A fitted model's guesses for materials that may not exist (not first-principles results):

We ran ML-PBEsol+SOC on ScAs2Si2 (space group P-1) and found that its room-temperature resistivity is 45.7 μΩ cm.
We ran ML-PBEsol on C2 Sb1 Ti1 (space group R-3m) and found that its room-temperature resistivity is 18.7 μΩ cm.
We ran ML-r²SCAN on Nb1 Ta1 Ti3 (space group Cmcm) and found that its room-temperature resistivity is 87 μΩ cm.
When Cl3 N2 Nd4 (space group P-3m1) is calculated with ML-r²SCAN, the room-temperature resistivity is 85 μΩ cm.
When Co4 Ge4 Mg3 (space group P-3m1) is calculated with ML-r²SCAN, the room-temperature resistivity is 31.4 μΩ cm.
When Ga1 Mg1 Ni1 (space group F-43m) is calculated with ML-PBEsol+SOC, the room-temperature resistivity is 8.9 μΩ cm.
When B7 Be1 C1 Cr5 V1 (space group P3m1) is calculated with ML-r²SCAN, the room-temperature resistivity is 33.8 μΩ cm.
We ran ML-PBEsol on Cu14 Ni21 Rh5 (space group Fm-3m) and found that its room-temperature resistivity is 8.8 μΩ cm.
When Be1 Mo1 (space group I41/amd) is calculated with ML-r²SCAN, the room-temperature resistivity is 20.4 μΩ cm.
When Li2 Rh1 Sb1 (space group F-43m) is calculated with ML-r²SCAN, the room-temperature resistivity is 20.3 μΩ cm.
When Ba1 Pd1 Sr1 (space group C2/m) is calculated with ML-PBEsol+SOC, the room-temperature resistivity is 32.0 μΩ cm.
When C3 N2 Ti5 (space group R-3m) is calculated with ML-r²SCAN, the room-temperature resistivity is 16.7 μΩ cm.
When Yb15YSi9C6 (space group R3) is calculated with ML-PBEsol, the room-temperature resistivity is 106 μΩ cm.
We ran ML-r²SCAN on MgAl2Si2 (space group P-3m1) and found that its room-temperature resistivity is 62 μΩ cm.
When B1 Ir2 Li1 (space group P4/mmm) is calculated with ML-r²SCAN, the room-temperature resistivity is 8.7 μΩ cm.
When Fe3NiSb4 (space group P63/mmc) is calculated with ML-r²SCAN, the room-temperature resistivity is 37.2 μΩ cm.
We ran ML-r²SCAN on Au4 Sc2 Sr1 (space group I4/mmm) and found that its room-temperature resistivity is 25.5 μΩ cm.
When Eu2C12HF (space group P-6m2) is calculated with ML-PBEsol, the room-temperature resistivity is 13.1 μΩ cm.
We ran ML-PBEsol on Ir3 Li2 Ni1 Si12 (space group C2/m) and found that its room-temperature resistivity is 56 μΩ cm.
When N4 Sc5 Si1 (space group C2/m) is calculated with ML-r²SCAN, the room-temperature resistivity is 37.7 μΩ cm.
When Lu6 Ni2 Sn1 (space group Immm) is calculated with ML-PBEsol, the room-temperature resistivity is 155 μΩ cm.
We ran ML-r²SCAN on Ag7Ge (space group Fm-3m) and found that its room-temperature resistivity is 8.6 μΩ cm.
When Ir1 Pt1 (space group R-3m) is calculated with ML-r²SCAN, the room-temperature resistivity is 10.0 μΩ cm.
When Hf2 In2 N1 (space group R-3m) is calculated with ML-r²SCAN, the room-temperature resistivity is 25.9 μΩ cm.
When N1 Pd1 Ti3 (space group I4/mcm) is calculated with ML-r²SCAN, the room-temperature resistivity is 46.0 μΩ cm.
We ran ML-r²SCAN on Ga1 Ni1 Tm1 (space group Pnma) and found that its room-temperature resistivity is 40.0 μΩ cm.
When DyAu2Fe (space group Fm-3m) is calculated with ML-r²SCAN, the room-temperature resistivity is 42.8 μΩ cm.
We ran ML-r²SCAN on Tb2AuCu6Al9 (space group P1) and found that its room-temperature resistivity is 14.4 μΩ cm.
We ran ML-r²SCAN on Co1 Ge1 Ta1 (space group P-62m) and found that its room-temperature resistivity is 90 μΩ cm.
When Ni2 Y1 Zn3 (space group P6/mmm) is calculated with ML-PBEsol, the room-temperature resistivity is 17.8 μΩ cm.
When As12 Sc1 Zr2 (space group Fmm2) is calculated with ML-PBEsol+SOC, the room-temperature resistivity is 68 μΩ cm.
We ran ML-r²SCAN on As3 Zr4 (space group R-3m) and found that its room-temperature resistivity is 62 μΩ cm.